Machine-learning estimates for known or invented materials.

* CaNbO₃(010) surface (space group Pnma, No. 62): ML-BEEF-vdW, on RPBE's structures BEEF-vdW-computed energy of adsorption for CO -1.34 eV
* amorphous Fe–Te–Se (10 at.% Fe, 38 at.% Te and 52 at.% Se): ML-r²SCAN+rVV10 (remark: a learned potential made the glass) mass density 5.04 g cm⁻³
* Ni₃Co deposited on a-ZrO₂: ML-DFT (r2SCAN) (remark: a learned potential made the glass; this method failed a lab check) Φm,eff 4.38 eV
* amorphous SiO2/HfO2 with an oxide layer of 75% Ba and 25% Sn: ML-DFT (r2SCAN) (remark: a learned potential made the glass; this method failed a lab check; the HfO2 is largely crystalline) ΔVt -1.099 V